# Properties predicted by machine learning for possibly hypothetical materials (not calculations)

* CuAu(101) on BaF2(111) (fluorite structure): ML-r2SCAN+rVV10 with HSE06 band edges n-SBH 3.85 eV
* CuPd(110) on CaWO4(001) (scheelite structure): ML-r2SCAN+rVV10 with HSE06 band edges n-SBH 1.49 eV
* Zr(0001) bonded to Ti-terminated CaTiO3(010): ML-r2SCAN+rVV10 with HSE06 band edges n-SBH 0.18 eV
* Bi(0001) bonded to LaScO3(100): ML-r2SCAN+rVV10 with HSE06 band edges n-SBH 2.97 eV
* Ru(0001) bonded to SrO-terminated SrTiO3(001): ML-r2SCAN+rVV10 with HSE06 band edges n-SBH 1.31 eV
* TiN(001) bonded to Ca-terminated CaSnO3(010): ML-r2SCAN+rVV10 with HSE06 band edges n-SBH -0.17 eV
* K(110) on CuAlO2(01−12) (delafossite structure): ML-r2SCAN+rVV10 with HSE06 band edges n-SBH 0.62 eV
* Bi(0001) on Bi2O3(−101) (bismite structure): ML-r2SCAN+rVV10 with HSE06 band edges n-SBH 1.67 eV
* In(101) on Y2SiO5(−111) (X2 oxyorthosilicate structure): ML-r2SCAN+rVV10 with HSE06 band edges n-SBH 2.60 eV
* AgMg(110) bonded to NaTaO3(120): ML-r2SCAN+rVV10 with HSE06 band edges n-SBH -0.15 eV
* Cu(111) bonded to bixbyite-type In2O3(110): ML-r2SCAN+rVV10 with HSE06 band edges n-SBH 0.00 eV
* Ru(0001) bonded to PbF2(110): ML-r2SCAN+rVV10 with HSE06 band edges n-SBH 2.36 eV